ML-r2SCAN+D3 gives Ge13Si12Te40Se35 glass (remark: a learned potential made the glass) a form. energy of -0.11 eV atom⁻¹.

ML-r2SCAN+D3 predicts that Si10As48Te24Se18 glass (remark: a learned potential made the glass) has a form. energy of 0.02 eV atom⁻¹.

ML-DFT (r2SCAN) gives amorphous La38Se36Ta17Ti9 oxide (remark: a learned potential made the glass) a form. energy of -2.70 eV atom⁻¹.

ML-DFT (r2SCAN) predicts that 96.4SiO2·3.6La2O3 glass (remark: a learned potential made the glass) has a form. energy of -2.98 eV atom⁻¹.

ML-DFT (r2SCAN) gives amorphous Al48La35Mg17 oxide (remark: a learned potential made the glass) a form. energy of -3.29 eV atom⁻¹.

ML-r2SCAN+D3 predicts that amorphous Ga9Si5Se55Po31 (remark: a learned potential made the glass) has a form. energy of -0.20 eV atom⁻¹.

ML-r2SCAN+D3 predicts that Ga19Ge14Sb20Te39Se8 glass (remark: a learned potential made the glass) has a form. energy of -0.13 eV atom⁻¹.

ML-DFT (r2SCAN) gives amorphous Si57Mg36Al7 oxide (remark: a learned potential made the glass) a form. energy of -2.94 eV atom⁻¹.

ML-r2SCAN+D3 predicts that amorphous Si42Ga10S36Te12 (remark: a learned potential made the glass) has a form. energy of -0.31 eV atom⁻¹.

ML-DFT (r2SCAN) predicts that amorphous Ga72Ta28 oxide (remark: a learned potential made the glass) has a form. energy of -2.50 eV atom⁻¹.

ML-DFT (r2SCAN) predicts that amorphous Si76Al13Y11 oxide (remark: a learned potential made the glass) has a form. energy of -3.02 eV atom⁻¹.

ML-DFT (r2SCAN) predicts that Si0.61Ta0.39O1.311N0.589 glass (remark: a learned potential made the glass) has a form. energy of -2.24 eV atom⁻¹.

ML-DFT (r2SCAN) predicts that amorphous Y61Ge33Ti6 oxynitride with 37% N (remark: a learned potential made the glass) has a form. energy of -2.44 eV atom⁻¹.

ML-r2SCAN+D3 gives Ga26As53Se21 glass (remark: a learned potential made the glass) a form. energy of -0.30 eV atom⁻¹.

ML-DFT (r2SCAN) gives amorphous Si60Mg25Ta15 oxynitride with 35% N (remark: a learned potential made the glass) a form. energy of -2.20 eV atom⁻¹.

ML-DFT (r2SCAN) gives Si0.93Sr0.07O1.602N0.218 glass (remark: a learned potential made the glass) a form. energy of -2.66 eV atom⁻¹.